Machine-learning estimates, not calculations

Fm-3m RbI(100) on P-3m1 Er2O2Se(01-11) by ML-r2SCAN+rVV10 => separation work 0.26 J m-2